These calculated values have been blurred a little, so none is exact

Crystal	Case	Method	Remark	Result
bixbyite Sc2O3	vacancy on the O site beside Si in place of one Sc atom	approximate HSE06	-	+3/+2 ionization level above the VBM 3.72 eV
baddeleyite (ZrO2)	Si at a site normally held by Zr immediately neighbouring Nb substituting for Zr	approximate HSE06	-	+2/+1 ionization level above the VBM 0.46 eV
monoclinic HfO2	nearest-neighbour configuration of one Ta atom in place of a host Hf atom and the C-on-O substitution	approximate HSE06	the host may rearrange around C_O–Ta_Hf(+5); C_O–Ta_Hf(+5) may not be converged	transition level for +5/+4 relative to the VBM 2.78 eV
4H-SiC	F_C-Si_C pair	approximate HSE06	-	ε(+1/0) above the valence band maximum 2.81 eV